Values estimated by a neural network for real and hypothetical materials

ML-r2SCAN run on P₅B₁₂ in R3m, (0001) facet finished: E_surf = 2.3 J m⁻²
ML-r2SCAN+rVV10 run on RbH₄Cl in Pmmn, (012) facet finished: E_surf = 0.2 J m⁻²
ML-r2SCAN run on RbAgF₂ in P6₃/mmc, (101̄2) facet finished: E_surf = 0.3 J m⁻²
ML-r2SCAN run on ScAlFe₁₈Mo₄ in P6̄m2, (0001) facet finished: E_surf = 2.3 J m⁻²
ML-r2SCAN+rVV10 run on ZrSe3 in P21/m, (100) surface finished: E_surf = 0.3 J m⁻²
ML-r2SCAN+rVV10 run on AuZn₂InS₄ in I4̄, (110) facet finished: E_surf = 0.6 J m⁻²
ML-PBEsol run on SrCu₂GaS₄ in I4̄2m, (103) facet finished: E_surf = 0.5 J m⁻²
ML-r2SCAN+U run on Ca₂GeO₄ in I4/mmm, (103) facet finished: E_surf = 1.2 J m⁻²